Approximate values from a learned model (not simulated directly).

When K2CaCeO4 [P2/m] is calculated with ML-DFT (r2SCAN), the effective mass of electrons is 33 mₑ.